Estimates, from a fitted model

# ML-estimated electrical resistivity [μΩ cm]; ML-estimated melting point T_m [K]; ML-estimated hardness [HV]; ML-estimated bulk modulus [GPa]
CeCr4P9Sn3 216, 1383, 579, 91
LaSb6Se6 167, 1016, 149, 44.5
LaSb3Zr 79, 1655, 335, 70
CeLaCoSn3 115, 1439, 341, 73
AuPbSc3 74, 1609, 435, 85
In21Pt10Y4 28.8, 1374, 407, 104
FeSb 265, 1295, 485, 84
NSr3 27.0, 1038, 124, 21.7